ML-r2SCAN gives Yb2LuTaO6 [P21/c] an electron band mass of 1.20 m₀. ML-r2SCAN on a learned potential's paths gives Bi vacancy migration in Li$_7$BiSe$_2$ [P6$_3$/mmc] (ion charge: 1, path: the easiest) a barrier height for migration of 1.73 eV. ML-r2SCAN with HSE06 band edges gives In on Sn's site in TiSnO4 [I41md] (remark: further charges may be stable) a trap level E$_t$ − E$_v$ (+1/0) of 0.23 eV. ML-r2SCAN+rVV10 gives amorphous Hf74Zr20C6 oxide (remark: a learned potential made the glass) a mass per unit volume of 8.43 g cm⁻³.